These calculated values have been blurred a little, so none is exact

Crystal & Symmetry & System & Functional & E$_b$ (neutral defects, energy cost of separating the pair) [eV] \\
\hline
alpha-Al2O3 & R-3c & La on Al's site next to Ti on Al's site & approximate HSE06 hybrid DFT & 0.07 \\